{"compound": "Y2Ni4Au3", "space_group": "#12", "method": "ML-DFT-r2SCAN", "formation energy from the elements [eV per atom]": -0.42}
{"compound": "Ba5Au6", "space_group": "Cmmm", "method": "ML-DFT-r2SCAN", "formation energy from the elements [eV per atom]": -0.79}
{"compound": "Y2Zr16Sc4Ga3Pt8", "space_group": "F-43m", "method": "ML-DFT-r2SCAN", "formation energy from the elements [eV per atom]": -0.76}
{"compound": "Pt3Zn3Al", "space_group": "R-3m", "method": "ML-DFT-r2SCAN", "formation energy from the elements [eV per atom]": -0.67}